Zr-Pt compound ZrPt3 (No. 66), (011) facet by ML-DFT-r2SCAN → Ead of O using r²SCAN -0.11 eV
Be-V-Pt compound BeVPt10 (No. 147), (11-20) facet by an ML model of the study of adsorption in HSE06+D4 (starting from r²SCAN's structures) → E_ads(H) from HSE06+D4 -0.88 eV
thallium tin oxide (Tl2SnO3) (No. 63), (131) facet by an ML model of the study of adsorption in HSE06 (starting from r²SCAN's structures) → NH3 adsorption energy (HSE06) -0.70 eV
scandium hafnium nitride (ScHf6N8) (No. 225), (100) facet by an ML model of the study of adsorption in HSE06+D4 (starting from r²SCAN's structures) → adsorption energy E_ads of OH calculated using HSE06 with the D4 dispersion correction -1.50 eV
scandium nickel oxide (ScNiO3) (No. 62), (001) facet by ML-DFT-r2SCAN → Ead of F using r²SCAN 0.17 eV
(100)-oriented double perovskite Ba2InTaO6 surface by an ML model of the study of adsorption in HSE06+D4 (starting from r²SCAN's structures) → adsorption energy E_ads of OH calculated using HSE06 with the D4 dispersion correction 0.71 eV
Ca-Rh-Ga compound Ca2RhGa7 (No. 115), (102) facet by ML-RPBE → adsorption energy of atomic hydrogen at the GGA-RPBE level -0.19 eV
nickel iridium oxide (Ni2IrO5) (No. 14), (001) facet by ML-RPBE → adsorption energy of atomic oxygen at the GGA-RPBE level 2.66 eV
Sc5Si2Se2 (Cmce), (100) surface by ML-DFT-r2SCAN → Ead of S using r²SCAN -2.96 eV
barium gold germanide (BaAu6Ge3) (No. 146), (2-1-13) facet by ML-DFT-r2SCAN → Ead of O using r²SCAN 0.06 eV
Ti-Zr-Ga compound TiZr6Ga6 (No. 71), (010) facet by ML-DFT-r2SCAN → Ead of O using r²SCAN -2.96 eV
neptunium aluminum indium selenide (NpAlInSe3) (No. 2), (120) facet by ML-RPBE → adsorption energy of atomic hydrogen at the GGA-RPBE level 0.28 eV
manganese aluminum silicide (MnAlSi2) (No. 11), (001) facet by ML-DFT-r2SCAN → Ead of F using r²SCAN -1.80 eV
(110)-oriented Ba3BN3 surface (No. 123) by ML-RPBE → adsorption energy of atomic chlorine at the GGA-RPBE level -2.06 eV
CoZr2Pt3 (Immm), (110) surface by ML-DFT-r2SCAN → Ead of O using r²SCAN -1.71 eV
La-Co-Sn-Pt compound La21Co31Sn14Pt5 (No. 8), (001) facet by an ML model of the study of adsorption in HSE06 (starting from r²SCAN's structures) → CO adsorption energy (HSE06) -1.43 eV
tantalum carbide (TaC) (No. 225), (100) facet by an ML model of the study of adsorption in HSE06+D4 (starting from r²SCAN's structures) → E_ads(H) from HSE06+D4 0.00 eV
calcium nickel oxide (CaNiO3) (No. 221), (211) facet by ML-RPBE → adsorption energy of OH calculated with the RPBE functional 0.72 eV
SnNiSe2 (P63/mmc), (0001) surface by ML-RPBE → adsorption energy of atomic nitrogen at the GGA-RPBE level 2.19 eV
Y-Co-Mn compound Y2Co2Mn (No. 71), (001) facet by ML-DFT-r2SCAN → Ead of N using r²SCAN -2.00 eV
Gd-Cu-Ga compound GdCu2Ga2 (No. 139), (112) facet by ML-DFT-r2SCAN → r²SCAN adsorption energy of H2O -0.76 eV
calcium rhodium boride (CaRh4B4) (No. 86), (210) facet by ML-DFT-r2SCAN → r²SCAN adsorption energy of CO -1.90 eV
cadmium palladium sulfide (CdPdS2) (No. 122), (110) facet by ML-RPBE → adsorption energy of CH3 calculated with the RPBE functional 0.82 eV
La8Mn6As9S6 (C2/m), (20-1) surface by an ML model of the study of adsorption in HSE06 (starting from r²SCAN+rVV10's structures) → hybrid-DFT (HSE06) adsorption energy for *H -0.10 eV